compound, symmetry, system, method, remark, result
amorphous Al37Hf25La19Ta19 oxide, -, -, ML-r2SCAN+rVV10, a learned potential made the glass, E-modulus 117 GPa
single-layer phosphorene/Td-WTe2, -, -, ML-r2SCAN+rVV10 with HSE06 band edges, this method failed a lab check, electron barrier height 0.88 eV
CaZnGa3, I4mm, -, ML-r2SCAN meta-GGA, -, average linear thermal expansion coefficient at 300 K 17.7 ppm/°C
tetragonal MgIn2SnP4(001) slab, I-42m, from the bulk band edges, ML-r2SCAN+rVV10, -, VBM depth below vacuum 5.18 eV
tetragonal MgHfWN4, P4_122, -, ML-r2SCAN meta-GGA, -, high-frequency dielectric constant 7.58
monoclinic MnZnCuSbP6, P2_1/c, -, ML-r2SCAN+rVV10, -, heat of formation -0.14 eV per atom
triclinic ZnIn2Se2S2, P1, Zn monovacancy, ML-HSE06 hybrid DFT, further charges may be stable, trap level Et − Ev (0/-) 0.88 eV
orthorhombic Sc3O4Br, Cmcm, -, ML-r2SCAN+rVV10, -, predicted band-gap energy 4.62 eV
BaLaAuO3, Cmcm, -, ML-r2SCAN meta-GGA, -, me* 0.94 m_0
tetragonal Zn (zinc metal), I4_1/amd, P at infinite dilution, ML-r2SCAN meta-GGA, -, solution energy referenced to the solute's elemental chemical potential 0.67 eV
single-layer α-In2Se3 (octahedral indium down)/cobalt(10-10), -, -, ML-r2SCAN+rVV10 with HSE06 band edges, this method failed a lab check, electron barrier height -0.16 eV
CoRhBi, F-43m, -, ML-r2SCAN+rVV10, -, bulk elastic modulus 132 GPa